Approximate values from a learned model for materials that may not exist

BaCuAu₄Ga₂ in R3̄m
functional: ML-DFT-r2SCAN
lowest plasmon: 10.6 eV

FeBa₂Sb in P4/nmm
functional: ML-r2SCAN+rVV10
states at Fermi level: 0.454 per eV per atom

Ti₂Ni₂GaSb in I4̄2d, substitutional Co impurity at the Sb site (CoSb), growth conditions giving the lowest defect formation energy
functional: ML-r2SCAN with HSE06 band edges
remark: further charges may be stable
formation energy with Fermi level at valence band top (charge +2): 2.99 eV

Ra₂CuTeO₆ in I4/mmm, 300 K
functional: ML-DFT-r2SCAN
median lifetime (heat carriers): 6.7 ps

rhombohedral InSe(0001)/orthorhombic AlGaN₂(100) [wurtzite (11-20)] junction
functional: ML-r2SCAN+rVV10 with HSE06 band edges
conduction offset (film less substrate): -2.48 eV

GeCa in Pmmn
functional: ML-DFT-r2SCAN
permittivity at 633 nm (ε1): 13.0

MgNiRhBi in F4̄3m
functional: ML-DFT-r2SCAN
absorption of a small sphere in water (400 to 700 nm): 15.8 μm²/μm³

Na₂AlB₅O₁₀ in P2₁/c
functional: ML-r2SCAN shifted to the HSE06 gap
refractive index at 589 nm: 1.53

TeMo2Se4 in P-1, P on Se's site
functional: ML-DFT-HSE06
remark: further charges may be stable
transition level below conduction band (+1/0): 0.90 eV

LaNiSb in I41md
functional: ML-DFT-r2SCAN
resistivity times mean free path along best axis: 34.7 ×10⁻¹⁶ Ω m²

Hg₂SiS₄ in Pnma, Si-on-Hg antisite (SiHg)
functional: ML-DFT-HSE06
remark: further charges may be stable
transition level below conduction band (+1/0): 0.72 eV

TiTa₄Cr in C2/m
functional: ML-DFT-r2SCAN
states at the Fermi level: 1.24 per eV per atom

Sc4Ni2Ru3Pt2 in Immm
functional: ML-DFT-r2SCAN
volume: 15.7 Å³/atom

Mn₄SeSnN₂ in Pnma
functional: ML-DFT-r2SCAN
interband ε2 (0.5 eV): 41.2

SrCaCdSbAs in Cmc2₁
functional: ML-r2SCAN shifted to the HSE06 gap with spin–orbit coupling
onset of direct absorption at 1 per μm: 1.19 eV

Zr₃AuIn₂ in P4/mmm
functional: ML-DFT-r2SCAN
longitudinal sound speed: 4.42 km/s